Estimated by a model fitted to DFT

1. TaB(111)/Ir₄Si₅(001): surrogate r²SCAN+rVV10 ideal work of separation (W_sep) 3.9 J m⁻²
2. Pm-3n Mo3Si(110) on I41/amd MoB(001): surrogate r²SCAN+rVV10 ideal work of separation (W_sep) 4.9 J m⁻²
3. Pm-3m HfRu(110) on Pmmn Cu3Ge(100): surrogate r²SCAN+rVV10 ideal work of separation (W_sep) 3.6 J m⁻²
4. P63/mmc NbSe2(0001) on F-43m BP(100): surrogate r²SCAN+rVV10 (remark: this method failed a lab check: work of separation) ideal work of separation (W_sep) 1 J m⁻²
5. NbIr(101)/AuZn(110): surrogate r²SCAN+rVV10 ideal work of separation (W_sep) 3.3 J m⁻²
6. Nb(111)/TaN(101̄0) [P6̄m2]: surrogate r²SCAN+rVV10 ideal work of separation (W_sep) 3.1 J m⁻²
7. AgAlS₂(101)/LaInO₃(001): surrogate r²SCAN+rVV10 ideal work of separation (W_sep) 1.7 J m⁻²
8. Co₂FeAl(100)/Ca(111): surrogate r²SCAN+rVV10 ideal work of separation (W_sep) 2.6 J m⁻²
9. YScO₃(001)/HfSiO₄(101): surrogate r²SCAN+rVV10 ideal work of separation (W_sep) 1.9 J m⁻²
10. VB₂(101̄2)/Ni₃C(101̄4): surrogate r²SCAN+rVV10 ideal work of separation (W_sep) 4.6 J m⁻²
11. YP(100)/orthorhombic BaTiO₃(100): surrogate r²SCAN+rVV10 (remark: this method failed a lab check: work of separation) ideal work of separation (W_sep) 2 J m⁻²
12. Co₂AlSi₂(0001)/RbLuS₂(0001): surrogate r²SCAN+rVV10 (remark: this method failed a lab check: work of separation) ideal work of separation (W_sep) 0.5 J m⁻²
13. Tl(0001) in contact with PbO(001) (litharge type): surrogate r²SCAN+rVV10 (remark: this method failed a lab check: a work of adhesion's change between two substrates) separation work 0.4 J m⁻²
14. MgPd(111)/Nb₃Sn(100): surrogate r²SCAN+rVV10 ideal work of separation (W_sep) 3.4 J m⁻²
15. Os(101̄0)/CoSi₂(110): surrogate r²SCAN+rVV10 ideal work of separation (W_sep) 5.2 J m⁻²
16. P6/mmm LaGa2(0001) on Fm-3m Rh2P(111): surrogate r²SCAN+rVV10 ideal work of separation (W_sep) 2.7 J m⁻²